Rough figures, taken from calculations and perturbed at random.

For the ε(0/−2) − Ev for a defect pair of interstitial oxygen and interstitial oxygen in monoclinic IGZO (P2/m, no. 10, ordered alloy phase), the approximate HSE06 value is about 2.92 eV.
When a defect pair of a fluorine interstitial and substitutional calcium on the zirconium site in monoclinic zirconia (P2_1/c, no. 14) (remark: Ca_Zr–F_i(-1) can rearrange into a lower defect; the host may rearrange around Ca_Zr–F_i(-1); Ca_Zr–F_i can rearrange into a lower defect) is treated with approximate PBE0, the ε(−1/−3) − Ev is 2.25 eV.
For a defect pair of substitutional lanthanum on the hafnium site and substitutional aluminum on the zirconium site in monoclinic HZO (Pc, no. 7, ordered alloy phase) (remark: the host may rearrange around Al_Zr–La_Hf(+2); the host may rearrange around Al_Zr–La_Hf(+1)), we find the approximate PBE0 ε(+2/+1) − Ev to be about 1.1 eV.
Turning to a defect pair of substitutional tin on the silicon site and substitutional carbon on the silicon site in quartz (silica) (P3_221, no. 154) (remark: the host may rearrange around C_Si–Sn_Si(-1)), the approximate HSE06 ε(0/−1) − Ev amounts to about 5.79 eV.
Estimated ε(0/−2) − Ev for Ge on La's site next to Ge on La's site in hexagonal La2O3 (P-3m1) (approximate r²SCAN): 2.86 eV.
The approximate r²SCAN prediction for the ε(0/−1) − Ev of a defect pair of substitutional magnesium on the gallium site and substitutional beryllium on the gallium site in beta-gallium oxide is about 0.7 eV.
With exchange and correlation described by approximate PBE0, the ε(0/−2) − Ev for a defect pair of substitutional phosphorus on the silicon site and substitutional arsenic on the silicon site in low quartz (silica) (remark: the host may rearrange around As_Si–P_Si(0); the host may rearrange around As_Si–P_Si(-2)) is 7.2 eV.
In the approximate HSE06 description of a defect pair of substitutional tin on the zinc site and substitutional indium on the zinc site in zinc oxide, the ε(+3/+2) − Ev is 1.94 eV.
The approximate r²SCAN value of the ε(+5/+3) − Ev for a defect pair of substitutional tungsten on the hafnium site and substitutional nitrogen on the oxygen site in monoclinic HZO (Pc, no. 7, ordered alloy phase) (remark: N_O–W_Hf(+5) may not be converged; a level of N_O–W_Hf may be missing) is about 0.71 eV.
The predicted ε(+5/+3) − Ev for a defect pair of substitutional fluorine on the oxygen site and substitutional carbon on the oxygen site in bixbyite indium oxide (Ia-3, no. 206) (remark: the host may rearrange around C_O–F_O(+5); C_O–F_O(+5) may not be converged), using approximate HSE06, is about 2.3 eV.
In the case of Si on Zr's site in monoclinic ZrO2 (P21/c) (remark: some electrons of Si_Zr(-2) may be the host's own), the ε(−1/−2) − Ev from approximate HSE06 is about 4.61 eV.
The approximate r²SCAN functional places the ε(+1/0) − Ev for a defect pair of interstitial carbon and substitutional gallium on the silicon site in 4H-silicon carbide at 1.21 eV.
Using approximate PBE0, we find that the ε(0/−1) − Ev for Zn on Al's site next to a vacancy of O in α-Al2O3 (R-3c) is 4.8 eV.
